To the reader: each result here is what a machine-learned model estimates the named functional would give, not a calculation or measurement. Some random noise has been added.

In the case of an extra Pd atom between lattice sites at the junction of Ti2Cu3 and Si(001) (remark: an idealized interface), the interface segregation energy from surrogate r2SCAN is about -1.98 eV.
Going by surrogate HSE06, the binding energy (drop in energy from two distant neutral defects to one neutral pair) for one In atom in place of a host Si atom with a single Zr interstitial as its nearest neighbour in SiGe, ordered as zinc blende (the real alloy is random) should be about 1.8 eV.
The surrogate r2SCAN functional places the segregation energy per atom (most stable interface position minus a position inside the semiconductor) for substitutional Se in the interfacial region of Er2Pt/Si(001) (remark: an idealized interface) at -3.6 eV.
For interstitial Sc as a nearest neighbour of substitutional Pt on the Zn site in ZnO (P63mc), surrogate HSE06 gives the complex binding energy (sum of the two neutral formation energies minus that of the neutral pair) as 3.8 eV.
The pair binding energy (energy of the isolated neutral defects minus that of the neutral pair) for monolayer MoSe2 with a single Ni atom replacing Mo sitting right next to the Al adatom, according to surrogate HSE06, is about 3.2 eV.
For the Bi-on-Si substitution in the interfacial region of RhSi/Si(001) (remark: an idealized interface), the surrogate r2SCAN interfacial dopant segregation energy is -1.2 eV.
According to surrogate HSE06, the total binding energy (fully separated minus clustered, neutral charge states throughout) for a single BeS3V defect in germanium equals 7.1 eV.
The interfacial work of separation (both surfaces relaxed, impurity retained by the one that binds it more strongly) that surrogate r2SCAN+rVV10 assigns to SiO2(101) (α-cristobalite structure) covered first with 3.7e14 F atoms per square centimetre and then with In(101) (remark: this method failed a lab check: a work of adhesion's change between two substrates) is 0.61 J/m².
The surrogate HSE06 prediction for the incremental binding energy (separate cluster and interstitial minus the combined complex, all neutral) of the defect in germanium made by adding the Na interstitial to a vacancy with three Sn on neighbouring lattice sites is about 0.9 eV.
Property: relaxed separation energy per unit area; system: a layer of Os(0001) on a substrate of B-ended NbB2(0001) (aluminium diboride structure) with 10.3 atoms of C per square nanometre sandwiched between them (remark: not checked against measurements); surrogate r2SCAN value: about 2.6 J/m².
The interface segregation energy (referenced to the dopant inside the semiconductor, negative if the best interface site attracts it) obtained with surrogate r2SCAN for a single Ti interstitial at the boundary between Si(110) and a film of La2Ni3 (remark: an idealized interface) is -1.6 eV.
